Approximate values: calculated results with some random noise added.

The value we adopt for the approximate HSE06 pair binding energy ((F_O–Fe_Ga) (q = 0) from F_O (q = +1) + Fe_Ga (q = -1), > 0 is attractive) of Fe at the Ga position paired with F at the O position in β-Ga2O3 (C2/m, no. 12) is 0.3 eV.
Approximate PBE0 | Al on Si's site next to F on O's site in ZrSiO4 (I41/amd) | pair binding energy ((Al_Si–F_O) (q = +1) from Al_Si (q = 0) + F_O (q = +1), > 0 is attractive) | about 0.41 eV
For the Cu(001)/Pd2Si(0001) (Fe2P structure) interface, approximate r2SCAN+rVV10 gives the reversible work per unit area to separate the interface into two free surfaces as about 3.01 J m⁻².
The approximate r²SCAN data give the (2+/+) double donor level above the valence band for an O interstitial paired with Ga at the In position in bixbyite In2O3 as about -0.57 eV.
Here the pair binding energy (EF = Ev + Eg/2, > 0 is attractive) for H in an interstitial position paired with H in an interstitial position in diamond cubic Si is given by approximate HSE06 as about 1.8 eV.
Our approximate r²SCAN estimate of the (+/0) donor level above the valence band for Al on Hf's site next to Ta on Hf's site in monoclinic HfO2 (P21/c) is about 0.11 eV.
According to approximate HSE06, the barrier to long-range migration in three dimensions for migration of the Ca interstitial in bixbyite In2O3 (q = +2) equals 1.68 eV.
Based on approximate HSE06, the (−/2−) double acceptor level below the conduction band for C at the O position in α-quartz SiO2 is estimated at about 1.5 eV.
Based on approximate r2SCAN+rVV10, the reversible work per unit area to separate the interface into two free surfaces for the Mo(110)/In2O3(0001) (corundum structure) interface (remark: this method failed a lab check: a work of adhesion's change between two substrates) is estimated at 1.5 J m⁻².
Based on approximate r2SCAN+rVV10 with HSE06 band edges, the valence band discontinuity ΔEv (positive if higher in the film) for the Y3GaO6(110)/Bi2O2Te(112) interface is estimated at about -2.42 eV.
For reference, the approximate PBE0 (0/2−) transition level above the valence band for Si at the Hf position paired with Si at the Hf position in ordered Hf0.5Zr0.5O2 (Pc, no. 7, chemically ordered alloy) (remark: some electrons of Si_Hf–Si_Hf(-2) may be the host's own) is about 5.41 eV.
Entry for H in an interstitial position paired with S at the O position in monoclinic HfO2 (P21/c, no. 14) (remark: a level of S_O–H_i may be missing): approximate HSE06 pair binding energy (neutral pair from neutral constituents, > 0 is attractive) = 0.06 eV.
The conduction band discontinuity ΔEc (positive if higher in the film) obtained with approximate r2SCAN+rVV10 with HSE06 band edges for the BaMoO4(001)/SrMnO3(100) interface is 2.7 eV.
According to approximate r2SCAN with HSE06 band edges, the φBp for the ZnO(000-1)/ScB12 interface (remark: this method failed its lab check) equals about 2.6 eV.
